ML estimates for possibly hypothetical materials.

| Crystal | Space group | System | Method | Remark | Result |
|---|---|---|---|---|---|
| O3PdSe | P21/m, monoclinic | F atom occupying an O lattice site | ML-hybrid DFT (HSE06) | further charges may be stable | acceptor ionization energy (0/-) 1.67 eV |
| β-Al1.25In0.5Ga0.25O3–β-(In0.125Ga0.875)2O3 heterointerface grown on β-In2O3(010) | - | - | an ML model of a dielectric-dependent hybrid with spin–orbit coupling | this method failed a lab check | E_c(β-In0.25Ga1.75O3) - E_c(β-Al1.25In0.5Ga0.25O3) -0.65 eV |
| Ge6S11Sb2Se | P-1, triclinic | - | ML-r²SCAN+rVV10 | without LO-TO splitting | highest-frequency Γ mode without LO–TO splitting 381 cm⁻¹ |
| Ag4Cu28PSi7 (110) surface | C2/c, monoclinic | - | ML-DFT (r2SCAN) | - | work function Φ 4.59 eV |
| SrMn3O4 | I-42m | interstitial H | an ML model of the study of a defect (r²SCAN, against HSE06's band edges) | further charges may be stable | mid-gap defect formation energy in the most favourable chemical-potential limit 0.85 eV |
| AgCdO2 (20-1) surface | C2/m, monoclinic | from the bulk band edges | ML-hybrid DFT (HSE06) | - | ionisation energy 5.90 eV |
| a-Ge0.6Zr0.4O2/gallium nitride insulator-semiconductor interface | - | - | ML-r²SCAN with hybrid band edges | a learned potential made the glass; this method failed a lab check | conduction band offset (Ge0.6Zr0.4O2 relative to GaN) 1.49 eV |
| MnTiO(PO4) | C2/c | - | ML-r²SCAN+U+rVV10 | - | effective mass of electrons 3.2 m₀ |
| SrSn(AsO4)2 | C2/m | - | ML-DFT (r2SCAN) | - | electronic dielectric constant 3.07 |
| GaAs0.3125P0.6875/In0.1875Al0.75Ga0.0625P on GaAs(001) | - | - | ML-HSE06 with spin–orbit coupling | this method failed a lab check | E_v(GaAs0.3125P0.6875) - E_v(In0.1875Al0.75Ga0.0625P) 0.62 eV |
| Te4Mo4W2SeS7 | P-6m2 | - | ML-r²SCAN+rVV10 | - | heat of formation -0.70 eV atom⁻¹ |
| P-3m1 PtSe2(0001) on Pm-3m BaSnO3(100), fit 2 | - | - | ML-r²SCAN+rVV10 with HSE06 band edges | this method failed a lab check | n-type SBH 0.97 eV |
| film of titanium cobalt antimonide (110) on copper indium sulfide (101) | - | - | ML-r²SCAN+rVV10 with HSE06 band edges | - | E_v(TiCoSb) - E_v(CuInS2) 0.11 eV |
| Lu4O9Ra3 | R-3, rhombohedral | - | ML-r²SCAN+rVV10 | - | K_0 123 GPa |
| B4Y5Zr2 | Fmmm, orthorhombic | - | ML-DFT (r2SCAN) | - | heat of formation -0.30 eV atom⁻¹ |
| LaNbO4 | C2/c, monoclinic | Rh atom occupying a Nb lattice site, in the growth that favours it most | ML-r²SCAN with HSE06 band edges | further charges may be stable | ΔH_f (E_F = E_VBM + E_g/2) 0.65 eV |